amorphous SiO2/HfO2 gate stack with 75% Ti–25% Po oxide dipole layer
functional: ML-r2SCAN
remark: a learned potential made the glass; this method failed a lab check; the HfO2 is largely crystalline
threshold shift: -0.568 V